orthorhombic WSb2 (space group Cmc2_1), Sb–W antisite pair, charge: 0 by ML-r²SCAN => energy to exchange two nearby atoms 3.34 eV
monoclinic La4N2Te3 (space group C2/m), Te–La antisite pair, charge: 0 by ML-r²SCAN => energy to exchange two nearby atoms 6.38 eV
ThCr2Si2-type YIr2Si2, Ir–Si antisite pair, charge: 0 by ML-r²SCAN => energy to exchange two nearby atoms 3.45 eV
cubic TiCo (space group Pm-3m), Co–Ti antisite pair, charge: 0 by ML-r²SCAN => energy to exchange two nearby atoms 2.54 eV
rhombohedral Th2HfTe6 (space group R-3), Hf–Th antisite pair, charge: 0 by ML-r²SCAN => energy to exchange two nearby atoms 0.64 eV
trigonal strontium metaantimonate (SrSb2O6) (space group P-31m), Sr–Sb antisite pair, charge: 0 by ML-r²SCAN => energy to exchange two nearby atoms 7.50 eV
cubic FePd3 (space group Pm-3m), Fe–Pd antisite pair, charge: 0 by ML-r²SCAN => energy to exchange two nearby atoms 0.45 eV
Na5AgP6O18 (space group P1), Na and P on each other's sites, charge: 0 by ML-r²SCAN => energy to exchange two nearby atoms 3.65 eV
triclinic C10H22O2Sn (space group P-1), H–Sn antisite pair, charge: 0 by ML-r²SCAN => energy to exchange two nearby atoms 2.19 eV
CsPr2(CN2)2F3 (space group C2/c), Cs and Pr on each other's sites, charge: 0 by ML-r²SCAN => energy to exchange two nearby atoms 3.30 eV
Cu3Ni6PtO2 (space group P-3m1), Cu and Pt on each other's sites, charge: 0 by ML-r²SCAN => energy to exchange two nearby atoms -0.05 eV
Ca3Zr2O7 (space group Cmc21), Ca and Zr on each other's sites, charge: 0 by ML-r²SCAN => energy to exchange two nearby atoms 1.28 eV